Estimated by a model fitted to DFT

Task: estimate the ML-predicted r2SCAN+rVV10 result for MoN(10-11)/BaCu2Se2(100) (remark: this method failed a lab check: work of separation).
Answer: work of separation per unit area 2.25 J/m2